compound, symmetry, system, functional, remark, result
Ca2ZrSc3, R-3m, -, ML-DFT-r2SCAN, -, heat of formation 0.1 eV/atom
(001) Cs2NpPbS4 surface, P2/m, -, ML-DFT-r2SCAN, -, valence band maximum below the vacuum level 2.3 eV
"NaTaxNb1−xO3 (x = 0.25)/KxNa1−xNbO3 (x = 0.5) heterostructure, coherently strained to (001)-oriented KNbO3", -, -, an ML model of a dielectric-dependent hybrid+SOC, this method failed a lab check, valence-band edge of NaTa0.25Nb0.75O3 above that of K0.5Na0.5NbO3 0.0 eV
BaLa2O4, Fd-3m, -, ML-DFT-r2SCAN, -, incompressibility 94 GPa
Ag2HgSiTe4, I-4, temperature: 300, ML-r2SCAN+rVV10, -, "isotropic average of the lattice thermal conductivity tensor at 300 K without isotopic disorder (phonon Boltzmann equation, r2SCAN meta-GGA) 0.4 W/mK"
amorphous Zr0.9Y0.1O1.95 on InAlAs2, -, -, ML-r2SCAN with hybrid band edges, a learned potential made the glass; this method failed a lab check, conduction band discontinuity (Zr0.9Y0.1O1.95 relative to InAlAs2) 1.4 eV
K4AgBiTe, R3m, -, ML-DD-RSH-CAM with spin-orbit coupling, -, estimated electronic band gap 1.7 eV
FeTiS3, P42/mbc, -, ML-r2SCAN+U, -, valence-band hole effective mass 1.7 m0
CrHfP4Ta4, P-3m1, -, ML-DFT-r2SCAN, -, estimated electronic band gap 0.0 eV
N2ThZn, P3m1, Zn-on-N antisite (Zn_N), ML-r2SCAN with HSE06 band edges, further charges may be stable, acceptor ionization energy (0/-1) 2.1 eV
FeTe2Tl, C2/m, -, ML-r2SCAN and HSE06, -, εs 25
"In0.1875Ga0.8125As0.1875P0.8125/GaAs1−xPx (x = 0.3125) heterostructure, coherently strained to (001)-oriented GaAs", -, -, ML-HSE06+SOC, this method failed a lab check, valence-band edge of In0.1875Ga0.8125As0.1875P0.8125 above that of GaAs0.6875P0.3125 -0.2 eV
Ba2AlIn2, C2/m, -, ML-DFT-r2SCAN, -, plasma frequency ωp 2.2 eV
P-3m1 MgBr2(0001) on Pnma YScO3(001), -, -, ML-r2SCAN+rVV10, this method failed a lab check, ideal work of separation 0.3 J/m^2
(10-10) O8Y5 surface, P-6, -, ML-r2SCAN+rVV10, -, E_surf 1.2 J/m^2
Se6SrY2, P-31m, "V_Sr migration, ion charge: 2, path: the easiest", ML-r2SCAN on a learned potential's paths, -, migration energy 1.3 eV